None of the values below was calculated or measured; each is a machine-learned estimate of what the named method would yield. Some random noise has been added.

The ML-estimated HSE06 functional places the binding energy (positive if they attract) (between neutral defects) for the Pd$_\text{i}$–Sc$_\text{i}$ center in tungstenite (WS$_2$) (P6$_3$/mmc) at about 0.8 eV.
With the ML-estimated HSE06 functional, the pair binding energy (neutral defects, > 0 is attractive) for selenium-site phosphorus paired with selenium-site bromine in 2H-WSe₂ works out to 1.5 eV.
According to ML-estimated r²SCAN+rVV10, the relaxed adhesion energy (work per area to split the interface, minimized over which surface keeps the impurity) for iridium (001) on zirconium silicate (100) with O at an areal density of 12.6 nm^-2 where the two meet (remark: this method failed a lab check: a work of adhesion's change between two substrates) equals 0.7 J/m2.
The short answer is that the ML-estimated HSE06 association energy (positive if bound) for neutral defects for interstitial N next to interstitial O in zinc-blende SiGe (F-43m, an ordered alloy) is about 1.6 eV.
